Machine-learning estimates, not calculations

[surrogate HSE06 hybrid DFT] 4H-silicon carbide, P substitutional on C complexed with a vanadium substitutional on C: pairing energy for (P_C-vanadium_C)^{•} from P_C^{•} + vanadium_C^{×} (positive if bound) = 0.1 eV
[surrogate HSE06 hybrid DFT] wurtzite aluminum nitride (space group P6_3mc), (As_N–Y_Al) defect complex (remark: shallow levels aren't counted): (+/2+) level's depth below the conduction band minimum = 4.58 eV